# Estimates from a network trained on simulations for materials that may not exist (not first-principles results)

ML-r2SCAN+U run on monoclinic Ag2CeLaFr2Br6Cl6 (space group C2/m) finished: ΔEf = -1.76 eV atom⁻¹
ML-r2SCAN run on La2InTe (space group Fm-3m) finished: ΔEf = -1.08 eV atom⁻¹
ML-r2SCAN+rVV10 run on monoclinic Co(BC4N4)2·2H2O (space group C2) finished: ΔEf = -0.14 eV atom⁻¹
ML-r2SCAN run on cubic Ag2Pu4O13 (space group Fm-3m) finished: ΔEf = -2.19 eV atom⁻¹